Estimated by a model fitted to DFT

Task: estimate the ML-predicted HSE06 result for As substituting for Si paired with Lu in place of one Si atom in zinc-blende SiGe (space group F-43m) (an ordered alloy) (remark: shallow levels aren't counted).
Answer: +1/0 thermodynamic level (from VBM) 0 eV

Q: What does ML-predicted HSE06 give for a nearest-neighbor pair of an extra, interstitial Cl atom and Sr at an Al site in θ-Al2O3 (remark: shallow levels aren't counted)?
A: The thermodynamic +1/0 level above the valence band is 0.96 eV.